{"compound": "Tl5InSc5CrO13", "space_group": "P3m1", "method": "ML-r2SCAN+U", "shear modulus [GPa]": 48.0}